Surrogate-model predictions

Rh2O3 (100) on a CeO2 (110) substrate by estimated r2SCAN+rVV10 => work of separation 1.8 J m-2
WB (001) on a NdSe (100) substrate by estimated r2SCAN+rVV10 => work of separation 2.11 J m-2
Ni3Sn4 (20-1) on a ZrTe (11-20) substrate by estimated r2SCAN+rVV10 => work of separation 2.13 J m-2
Pt2Si3 (0001) on a Sb2Te3 (0001) substrate by estimated r2SCAN+rVV10 (remark: this method failed a lab check: work of separation) => work of separation 0.82 J m-2
Ni (111)–YPO4 (100) interface by estimated r2SCAN+rVV10 (remark: this method failed a lab check: a work of adhesion's change between two substrates) => work of separation 0.9 J m-2
ThGe (100) on a TiO (201) substrate by estimated r2SCAN+rVV10 => work of separation 2.11 J m-2
Pt (100) on a LiCoO2 (0001) substrate by estimated r2SCAN+rVV10 (remark: this method failed a lab check: work of separation) => work of separation 1.24 J m-2
Fe(110) on CoSi(110) (FeSi structure) by estimated r2SCAN+rVV10 (remark: this method has passed no lab check, and failed one on pairs that react) => work of separation 3.6 J m-2
Fd-3m LuIr2(111) on P6422 TaSi2(10-11) by estimated r2SCAN+rVV10 => work of separation 4.45 J m-2
Fd-3m ZnGa2O4(100) on P4/nmm PbClF(001) by estimated r2SCAN+rVV10 => work of separation 0.93 J m-2
hexagonal C (0001) on a LuNiSb (100) substrate by estimated r2SCAN+rVV10 (remark: this method failed a lab check: work of separation) => work of separation 0.53 J m-2
WC (10-10) on an In (110) substrate by estimated r2SCAN+rVV10 => work of separation 2.14 J m-2
Ti3Al (0001) on a Hf3Al3C5 (0001) substrate by estimated r2SCAN+rVV10 => work of separation 3.38 J m-2
PrB6 (111) on an AuSn4 (001) substrate by estimated r2SCAN+rVV10 => work of separation 0.96 J m-2
TiGa3 (001) on a NaN3 (01-12) substrate by estimated r2SCAN+rVV10 (remark: this method failed a lab check: work of separation) => work of separation 0.83 J m-2
HoTl (100) on a HfGe2 (001) substrate by estimated r2SCAN+rVV10 => work of separation 2.66 J m-2
P4/mmm Ca3BN3(110) on C2/c Nb2O5(100) by estimated r2SCAN+rVV10 => work of separation 1.58 J m-2
SrPd5 (10-10) on a NdPt2 (100) substrate by estimated r2SCAN+rVV10 => work of separation 3.52 J m-2
MnAs (10-10) on a ZnSe (110) substrate by estimated r2SCAN+rVV10 (remark: this method failed a lab check: work of separation) => work of separation 0.42 J m-2
K2PtCl4 (001) on a RbLuSe2 (0001) substrate by estimated r2SCAN+rVV10 => work of separation 0.73 J m-2
LaRh2 (100) on a Ti3InN (100) substrate by estimated r2SCAN+rVV10 => work of separation 3.38 J m-2
TaB2 (10-11) on a CuAlSe2 (101) substrate by estimated r2SCAN+rVV10 (remark: this method failed a lab check: work of separation) => work of separation 1.04 J m-2
Sb (0001)–Si-terminated RuSi (111) interface by estimated r2SCAN+rVV10 (remark: this method has passed no lab check, and failed one on pairs that react) => work of separation 0.83 J m-2
Ti3AlN (110) on a Ba2ZnN2 (001) substrate by estimated r2SCAN+rVV10 (remark: this method failed a lab check: work of separation) => work of separation 2.53 J m-2